Crystal; Symmetry; Theory; Product of resistivity and mean free path [×10⁻¹⁶ Ω m²]
Y2C; P-3m1; ML-r²SCAN; 35
Sc6FeSi2; P-62m, no. 189; ML-r²SCAN; 48
LaZn5; P6/mmm; ML-r²SCAN; 16
Hf2Si8Y; P4/mmm, no. 123; ML-r²SCAN; 15
ThCu2; P6/mmm, no. 191; ML-r²SCAN; 12
Ba6Au2Ge; Pnnm; ML-r²SCAN; 65
La2Ce3AcP6; C2/m; ML-r²SCAN; 55
Sr5NiAg2; C2/c, no. 15; ML-r²SCAN; 38
ZnSn2Se4; Fd-3m, no. 227; ML-r²SCAN; 28
CoIr4Pt4; Pm, no. 6; ML-r²SCAN; 9
Zr2PtAu; P2_1/m, no. 11; ML-r²SCAN; 18
Pd2AgAl; I4/mmm; ML-r²SCAN; 11